* ScZr (space group P4/nmm, #129): ML-r2SCAN second-order elastic constant C11 123 GPa
* W3MoAs6Se2 (space group P-6m2): ML-r2SCAN+rVV10 second-order elastic constant C11 237 GPa